Properties predicted by machine learning for materials that may not exist (not first-principles results):

Ta2O5–Nb2O5–ZrO2–SiO2 glass (41.8 mol% Ta2O5, 22.1 mol% Nb2O5, 27.9 mol% ZrO2, 8.2 mol% SiO2) by ML-r2SCAN+rVV10 (remark: a learned potential made the glass) => Young's modulus 87 GPa
amorphous Cu91Al9 oxynitride with 17% N by ML-r2SCAN+rVV10 (remark: a learned potential made the glass) => Young's modulus 74 GPa
Ga9Zr5Si72B14 glass (at.%) by ML-r2SCAN (remark: a learned potential made the glass; the modulus is about 15% above a fully relaxed glass's) => Young's modulus 103 GPa
amorphous Si33B33Ge20Al14 oxide by ML-r2SCAN+rVV10 (remark: a learned potential made the glass) => Young's modulus 48.6 GPa
amorphous Hf53La26Al21 oxide by ML-r2SCAN+rVV10 (remark: a learned potential made the glass) => Young's modulus 121 GPa
Al2O3–MgO–ZnO glass (23.5 mol% Al2O3, 40.7 mol% MgO, 35.8 mol% ZnO) by ML-r2SCAN+rVV10 (remark: a learned potential made the glass) => Young's modulus 116 GPa
SiO2–Al2O3–Bi2O3 glass (91.3 mol% SiO2, 4.9 mol% Al2O3, 3.8 mol% Bi2O3) by ML-r2SCAN+rVV10 (remark: a learned potential made the glass) => Young's modulus 64 GPa
La2O3–ZrO2–HfO2 glass (31.6 mol% La2O3, 56.6 mol% ZrO2, 11.8 mol% HfO2) by ML-r2SCAN+rVV10 (remark: a learned potential made the glass) => Young's modulus 105 GPa
amorphous P36In32Hf32 oxide by ML-r2SCAN+rVV10 (remark: a learned potential made the glass) => Young's modulus 85 GPa
amorphous As40Ge16Zn44 by ML-r2SCAN+rVV10 (remark: a learned potential made the glass) => Young's modulus 55 GPa
Fe56Nb8Si19B17 glass (at.%) by ML-r2SCAN (remark: a learned potential made the glass; the modulus is about 15% above a fully relaxed glass's) => Young's modulus 178 GPa
SnO2–In2O3–HfO2 glass (43.6 mol% SnO2, 21.2 mol% In2O3, 35.2 mol% HfO2) by ML-r2SCAN+rVV10 (remark: a learned potential made the glass) => Young's modulus 125 GPa
amorphous Si60Ca40 oxynitride with 6% N by ML-r2SCAN+rVV10 (remark: a learned potential made the glass) => Young's modulus 75 GPa
HfO2–Sc2O3 glass (90.7 mol% HfO2, 9.3 mol% Sc2O3) by ML-r2SCAN+rVV10 (remark: a learned potential made the glass) => Young's modulus 149 GPa
Ge60W40 glass by ML-r2SCAN (remark: a learned potential made the glass; the modulus is about 15% above a fully relaxed glass's) => Young's modulus 113 GPa
In2O3–Nb2O5–GeO2 glass (60.6 mol% In2O3, 22.9 mol% Nb2O5, 16.5 mol% GeO2) by ML-r2SCAN+rVV10 (remark: a learned potential made the glass) => Young's modulus 97 GPa